Machine-learning estimates

Task: estimate the ML-DFT (r2SCAN) result for a pair of Cu_Sn and Sn_Cu antisite defects in Cu3Sn intermetallic in P6_3/mmc (charge: 0).
Answer: energy to exchange two nearby atoms 1.26 eV

Q: What does ML-DFT (r2SCAN) give for Cr and B on each other's sites in Cr5B3 in I4/mcm (charge: 0)?
A: The energy to exchange two nearby atoms is 3.23 eV.

Task: estimate the ML-DFT (r2SCAN) result for a pair of Ga_Mg and Mg_Ga antisite defects in BaMg2Ga2 intermetallic in I4/mmm (charge: 0).
Answer: energy to exchange two nearby atoms 0.80 eV

Task: estimate the ML-DFT (r2SCAN) result for a pair of O_Pd and Pd_O antisite defects in ZrPdO (zirconium palladium oxide) in P-6m2 (charge: 0).
Answer: energy to exchange two nearby atoms 3.07 eV

Q: What does ML-DFT (r2SCAN) give for a pair of Sc_Pt and Pt_Sc antisite defects in Sc2PtGa3 intermetallic in Fmmm (charge: 0)?
A: The energy to exchange two nearby atoms is 2.56 eV.

Q: What does ML-r2SCAN+rVV10 give for a pair of Mg_Cd and Cd_Mg antisite defects in MgCdSe2 (magnesium cadmium selenide) in Cm (charge: 0)?
A: The energy to exchange two nearby atoms is -0.01 eV.

Q: What does ML-DFT (r2SCAN) give for a pair of Al_Pt and Pt_Al antisite defects in Ir3Al2Pt4 intermetallic in C2/m (charge: 0)?
A: The energy to exchange two nearby atoms is 0.65 eV.

Task: estimate the ML-r2SCAN+rVV10 result for a pair of As_Ra and Ra_As antisite defects in Ra4As2O in I4/mmm (charge: 0).
Answer: energy to exchange two nearby atoms 5.60 eV

Task: estimate the ML-DFT (r2SCAN) result for a pair of La_Fe and Fe_La antisite defects in La3FeC4 (lanthanum iron carbide) in C2/m (charge: 0).
Answer: energy to exchange two nearby atoms 4.59 eV

Q: What does ML-DFT (r2SCAN) give for a pair of B_Nb and Nb_B antisite defects in NbB2 (niobium boride) in P6/mmm (charge: 0)?
A: The energy to exchange two nearby atoms is 9.60 eV.

Q: What does ML-r2SCAN+U give for a pair of Cr_Sr and Sr_Cr antisite defects in alpha-SrCr2O4 (charge: 0)?
A: The energy to exchange two nearby atoms is 5.74 eV.

Q: What does ML-DFT (r2SCAN) give for a pair of Ni_Ga and Ga_Ni antisite defects in ScNi2Ga intermetallic in Ia-3 (charge: 0)?
A: The energy to exchange two nearby atoms is 1.28 eV.

Task: estimate the ML-DFT (r2SCAN) result for a pair of Mg_Sn and Sn_Mg antisite defects in Mg2SnO4 (magnesium tin oxide) in Pbam (charge: 0).
Answer: energy to exchange two nearby atoms 1.12 eV

Q: What does ML-DFT (r2SCAN) give for a pair of Au_Gd and Gd_Au antisite defects in Gd2Au2Sn intermetallic in P4/mbm (charge: 0)?
A: The energy to exchange two nearby atoms is 2.61 eV.

Q: What does ML-DFT (r2SCAN) give for a pair of Ge_Rh and Rh_Ge antisite defects in RhGe (rhodium germanide) in R3 (charge: 0)?
A: The energy to exchange two nearby atoms is 2.82 eV.

Task: estimate the ML-DFT (r2SCAN) result for a pair of Ca_Y and Y_Ca antisite defects in SrCaY4Te4Se4 in P-3m1 (charge: 0).
Answer: energy to exchange two nearby atoms 0.26 eV

Task: estimate the ML-r2SCAN+U result for Sr and Sn on each other's sites in Sr3V2Sn4O11 in Amm2 (charge: 0).
Answer: energy to exchange two nearby atoms 0.96 eV

Q: What does ML-DFT (r2SCAN) give for a pair of Ni_Cr and Cr_Ni antisite defects in Zn6Cr3Ni27Sn6Pd2 in Cmmm (charge: 0)?
A: The energy to exchange two nearby atoms is -0.07 eV.

Q: What does ML-DFT (r2SCAN) give for Pb and V on each other's sites in V3Pb in Pm-3n (charge: 0)?
A: The energy to exchange two nearby atoms is 1.80 eV.

Task: estimate the ML-r2SCAN+rVV10 result for a pair of F_O and O_F antisite defects in VOF3 in P2_1/c (charge: 0).
Answer: energy to exchange two nearby atoms 0.28 eV

Q: What does ML-DFT (r2SCAN) give for a pair of Hf_In and In_Hf antisite defects in Hf5In4Ge4 (hafnium indium germanide) in P6_3/mmc (charge: 0)?
A: The energy to exchange two nearby atoms is 1.70 eV.

Task: estimate the ML-DFT (r2SCAN) result for Mg and Rh on each other's sites in Y2Rh2Mg15 in R-3m (charge: 0).
Answer: energy to exchange two nearby atoms 0.75 eV

Task: estimate the ML-DFT (r2SCAN) result for a pair of Al_Cr and Cr_Al antisite defects in Cr2Al intermetallic in P4_2/mnm (charge: 0).
Answer: energy to exchange two nearby atoms 0.90 eV

Task: estimate the ML-DFT (r2SCAN) result for a pair of Ti_Fe and Fe_Ti antisite defects in Ta8Ti32CrFe7 intermetallic in C2/m (charge: 0).
Answer: energy to exchange two nearby atoms 0.39 eV

Task: estimate the ML-DFT (r2SCAN) result for a pair of Sr_Ga and Ga_Sr antisite defects in SrGa2As2 (strontium gallium arsenide) in R-3m (charge: 0).
Answer: energy to exchange two nearby atoms 3.14 eV

Q: What does ML-DFT (r2SCAN) give for a pair of Co_Mo and Mo_Co antisite defects in CoAg16Mo2As5 (cobalt silver molybdenum arsenide) in Pmmm (charge: 0)?
A: The energy to exchange two nearby atoms is 0.82 eV.

Q: What does ML-DFT (r2SCAN) give for the V–Zr exchange defect in ZrV2O (zirconium vanadium oxide) in Immm (charge: 0)?
A: The energy to exchange two nearby atoms is 1.79 eV.

Task: estimate the ML-DFT (r2SCAN) result for a pair of Mo_Ti and Ti_Mo antisite defects in Zr3Ti3Ni2Mo intermetallic in C2 (charge: 0).
Answer: energy to exchange two nearby atoms 0.20 eV

Q: What does ML-r2SCAN+rVV10 give for N and O on each other's sites in C13H9NO4 in P-1 (charge: 0)?
A: The energy to exchange two nearby atoms is 2.10 eV.

Task: estimate the ML-DFT (r2SCAN) result for a pair of Ni_Ta and Ta_Ni antisite defects in Ta2Ni intermetallic in Pnma (charge: 0).
Answer: energy to exchange two nearby atoms 1.97 eV

Q: What does ML-DFT (r2SCAN) give for a pair of Ga_Ni and Ni_Ga antisite defects in Yb3NiGaTe7 (ytterbium nickel gallium telluride) in P6_3 (charge: 0)?
A: The energy to exchange two nearby atoms is 0.78 eV.

Task: estimate the ML-DFT (r2SCAN) result for Sn and Y on each other's sites in YGaSn2 in Cmcm (charge: 0).
Answer: energy to exchange two nearby atoms 1.84 eV